Properties predicted by machine learning for materials that may not exist (not calculations)

Q: What does ML-r2SCAN+rVV10 with HSE06 band edges give for Pa-3 palladium diarsenide (100) on top of P6_3mc gallium nitride (0001)B, lattice match 4 (remark: this method failed a lab check)?
A: The n-SBH is 0.98 eV.

Task: estimate the ML-r2SCAN+rVV10 with HSE06 band edges result for P4/mmm TiAlN2(001) [rock salt (100)] on top of Pnma gadolinium orthogallate (110) (remark: this method failed a lab check; 4f levels left out).
Answer: n-SBH 1.36 eV

Q: What does ML-r2SCAN+rVV10 with HSE06 band edges give for P63/mmc NbSe2(0001) on P-4m2 AlInP2(001) [zincblende (100)] (remark: this method failed a lab check)?
A: The n-SBH is 1.84 eV.

Q: What does ML-r2SCAN+rVV10 with HSE06 band edges give for Pnma Ni2Si(101) on R-3c Al2O3(0001) (remark: this method failed a lab check)?
A: The n-SBH is 4.69 eV.

Task: estimate the ML-r2SCAN+rVV10 with HSE06 band edges result for P63/mmc AuSn(10-11) on P4/nmm BiOF(001), fit 2 (remark: this method failed a lab check).
Answer: n-SBH 0.81 eV

Task: estimate the ML-r2SCAN+rVV10 with HSE06 band edges result for I4/mcm Pt3Ge(112) on top of P6_3mc beryllium oxide (0001)A (remark: this method failed a lab check).
Answer: n-SBH 5.51 eV

Q: What does ML-r2SCAN+rVV10 with HSE06 band edges give for Fm-3m aluminum(111) on top of Fm-3m potassium fluoride (100) (remark: this method failed a lab check)?
A: The n-SBH is 2.16 eV.

Task: estimate the ML-r2SCAN+rVV10 with HSE06 band edges result for Pnma titanium monosilicide (001) on top of I4/mmm strontium orthotitanate (001) (remark: this method failed a lab check).
Answer: n-SBH 0.06 eV

Q: What does ML-r2SCAN+rVV10 with HSE06 band edges give for Immm V3B4(001) on top of R-3m cuprous chromite (1-102) (remark: this method failed a lab check)?
A: The n-SBH is 1.47 eV.

Task: estimate the ML-r2SCAN+rVV10 with HSE06 band edges result for Fm-3m Pd(111) on Cmcm InBr(010) (remark: this method failed a lab check).
Answer: n-SBH 0.74 eV

Q: What does ML-r2SCAN+rVV10 with HSE06 band edges give for I41md NbP(001) on Pnma Sr3SiO(100) (remark: this method failed a lab check)?
A: The n-SBH is 0.56 eV.

Task: estimate the ML-r2SCAN+rVV10 with HSE06 band edges result for Fm-3m calcium(110) on top of Fm-3m sodium chloride (100) (remark: this method failed a lab check).
Answer: n-SBH 0.80 eV

Task: estimate the ML-r2SCAN+rVV10 with HSE06 band edges result for P6_3/mmc tungsten diboride (0001) on top of P-4m2 InGaSb2(100) [zincblende (110)], lattice match 3 (remark: this method failed a lab check).
Answer: n-SBH -0.17 eV

Q: What does ML-r2SCAN+rVV10 with HSE06 band edges give for Pnma dinickel silicide (001) on top of P-3m1 Rb2PtC2(10-10) (remark: this method failed a lab check)?
A: The n-SBH is 0.93 eV.

Q: What does ML-r2SCAN+rVV10 with HSE06 band edges give for Pnma nickel germanide (001) on top of Fm-3m potassium telluride (110), lattice match 2 (remark: this method failed a lab check)?
A: The n-SBH is 0.96 eV.

Task: estimate the ML-r2SCAN+rVV10 with HSE06 band edges result for P6_3/mcm Nb5N6(10-12) on top of Pm-3m Ca3BiN(110) (remark: this method failed a lab check).
Answer: n-SBH 0.41 eV

Task: estimate the ML-r2SCAN+rVV10 with HSE06 band edges result for Pm-3m RuAl(111) on Amm2 BaTiO3(010) (remark: this method failed a lab check).
Answer: n-SBH 0.28 eV

Task: estimate the ML-r2SCAN+rVV10 with HSE06 band edges result for C2/c Cu6Sn5(100) on top of Cmc2_1 potassium trisulfide (010) (remark: this method failed a lab check).
Answer: n-SBH 0.74 eV

Q: What does ML-r2SCAN+rVV10 with HSE06 band edges give for Fd-3m SrPd2(111) on top of P4_2/mnm tin dioxide (101) (remark: this method failed a lab check)?
A: The n-SBH is -0.21 eV.

Q: What does ML-r2SCAN+rVV10 with HSE06 band edges give for Im-3m niobium(110) on top of Pa-3 ruthenium diselenide (100) (remark: this method failed a lab check)?
A: The n-SBH is -0.17 eV.

Task: estimate the ML-r2SCAN+rVV10 with HSE06 band edges result for Fm-3m yttrium monoselenide (100) on top of F-43m boron arsenide (110) (remark: this method failed a lab check).
Answer: n-SBH 1.54 eV

Q: What does ML-r2SCAN+rVV10 with HSE06 band edges give for P6_3/mmc AuSn(0001) on top of P2_1/c lanthanum oxyorthosilicate (010) (remark: this method failed a lab check)?
A: The n-SBH is 2.72 eV.

Task: estimate the ML-r2SCAN+rVV10 with HSE06 band edges result for R-3m antimony(0001) on top of P-31m strontium metaantimonate (10-11) (remark: this method failed a lab check).
Answer: n-SBH 0.97 eV

Task: estimate the ML-r2SCAN+rVV10 with HSE06 band edges result for P6/mmm LaGa2(10-12) on top of P-3m1 lanthanum oxide (01-11) (remark: this method failed a lab check).
Answer: n-SBH 1.33 eV